Approximate values: calculated results with some random noise added.

With exchange and correlation described by approximate PBE0, the donor level (+/0) above E_v for a vacancy–La defect pair (VO–LaHf) in ordered Hf0.5Zr0.5O2 (Pc, No. 7, modeled as an ordered alloy) is 4.24 eV.
For the electron barrier from AlSb into SrO of a cubic SrO(100)/cubic AlSb(110) heterostructure, approximate r²SCAN+rVV10 with HSE06 band edges yields 0.07 eV.
The approximate r²SCAN+rVV10 with HSE06 band edges prediction for the electron barrier from SnSe2 into ZrS2 of a ZrS2/SnSe2 van der Waals heterostructure is 0.43 eV.
In the case of Mg on Hf's site next to Sr on Hf's site in HfZrO4 (Pc, an ordered alloy) (remark: the host may rearrange around Mg_Hf–Sr_Hf(-2)), the metastable triple acceptor level (2-/3-) above E_v from approximate r2SCAN is 1.34 eV.
Density functional theory with approximate r2SCAN puts the upper bound on the migration barrier in the (0 0 1) plane for S migration by the interstitial mechanism in InGaZnO4 (P2/m, ordered crystalline, charge +2) at about 1.57 eV.
Note that the approximate HSE06 metastable triple donor level (3+/2+) below E_c for a Si–Bi defect pair (Si_i–Bi_Si) in Si-I is about 1.13 eV.
We consider Se replacing N at the interface between AlN and the GaN(0001) substrate (2D concentration of 2.85×10¹⁴ atoms per cm²), for which the approximate HSE06 dopant energy on the N sublattice deep inside GaN, relative to the primary interface site is 0.0 eV.
Q: What is the approximate r2SCAN pair binding energy for Al_Ge^{0} + Si_Ge^{0} ⇌ (Al_Ge-Si_Ge)^{0} (positive = bound) for a Si–Al defect pair (SiGe–AlGe) in alpha-quartz GeO2 (P3121, No. 152)? A: about -0.29 eV.
In the approximate HSE06 description of S interstitial migration in Y3Al5O12 (Ia-3d, No. 230, garnet, -2 charge state) (remark: r2SCAN's barrier changed by +0.52 eV from the smaller supercell to the larger, so it may not be converged in the cell's size; In r2SCAN a form with the displaced host atom further from the guest, or the host further rearranged, lies up to 0.4 eV below the lowest compact form), the ΔE_m ([1 -1 -1] direction) is 2.28 eV.
For a system consisting of the cubic NiSi2(110)/orthorhombic BaB2Se6(001) interface (remark: this method failed a lab check: a barrier's change between two metals on one substrate), the approximate r²SCAN+rVV10 with HSE06 band edges electron Schottky barrier is about 1.42 eV.
In approximate r2SCAN, the segregation energy from bulk Si associated with the Si0.5Ge0.5/Si(110) heterostructure with an interfacial Ge or Si atom replaced by In (2D concentration of 0.6×10¹⁴ atoms per cm²) (remark: the alloy is an ordered stand-in) is about -0.19 eV.
Going by approximate HSE06, the pair binding energy for neutral defects (positive = bound) for a Li–Hf defect pair (LiGa–HfGa) in monoclinic Ga2O3 should be about 3.6 eV.
